Surrogate-model predictions

At the ML-estimated r²SCAN+rVV10 level, Fm-3m Rh(100) on Fm-3m Ag(100) shows a work of separation per unit area of 3.05 J/m^2.
At the ML-estimated r²SCAN+rVV10 level, Cmcm NaAlF4(010) on R-3 ZnSnF6(01-12) shows a work of separation per unit area of 0.36 J/m^2.
According to ML-estimated r²SCAN+rVV10, a film of Nb(111) [Im3̄m] on Co₂MnGe(111) [Fm3̄m] has a work of separation per unit area of 4.73 J/m^2.
At the ML-estimated r²SCAN+rVV10 level, Sr(111) on PtSi(210) (MnP structure) (remark: this method has passed no lab check, and failed one on pairs that react) shows an interface separation energy of 2.27 J/m^2.
At the ML-estimated r²SCAN+rVV10 level, a film of La(111) [Fm3̄m] on RbCl(100) [Fm3̄m] (remark: this method failed a lab check: work of separation) shows a work of separation per unit area of 0.35 J/m^2.
According to ML-estimated r²SCAN+rVV10, a film of AuSn₄(010) [Ccce] on HfN(100) [Fm3̄m] has a work of separation per unit area of 1.63 J/m^2.
According to ML-estimated r²SCAN+rVV10, a film of NaTmS₂(101̄4) [R3̄m] on LaTaO₄(100) [P2₁/c] has a work of separation per unit area of 1.02 J/m^2.
According to ML-estimated r²SCAN+rVV10, Fm-3m Au(110) on F-43m GaAs(111)A (remark: this method failed a lab check: work of separation) has a work of separation per unit area of 1.86 J/m^2.
At the ML-estimated r²SCAN+rVV10 level, a film of PbI₂(0001) [P6₃mc] on AgScSe₂(101̄2) [P3̄m1] shows a work of separation per unit area of 0.25 J/m^2.
According to ML-estimated r²SCAN+rVV10, I41md NbP(101) on Fm-3m Pt(111) has a work of separation per unit area of 4.23 J/m^2.
According to ML-estimated r²SCAN+rVV10, a film of Pb(111) [Fm3̄m] on SrMg₂Bi₂(0001) [P3̄m1] (remark: this method failed a lab check: work of separation) has a work of separation per unit area of 0.73 J/m^2.
According to ML-estimated r²SCAN+rVV10, a film of Nb(110) [Im3̄m] on Hf₃Ge₂(100) [P4/mbm] has a work of separation per unit area of 3.6 J/m^2.